monoclinic PtNb2S4 in C2/m, No. 12 was studied in ML-DFT-r2SCAN, where its bulk modulus equals 101 GPa.
PrPt4Al8 in I4/mmm was studied in ML-DFT-r2SCAN, where its resistivity at 300 K equals 16.0 μΩ cm.
trigonal SrScOF3 in P-3m1, No. 164 was studied in ML-PBEsol+U, where its static dielectric constant equals 13.6.
Fluorine substituting for oxygen in orthorhombic MgTi2O5 in Cmcm, No. 63 was studied in ML-r2SCAN with HSE06 band edges (remark: further charges may be stable), where its transition level above valence band (+1/0) equals 3.97 eV.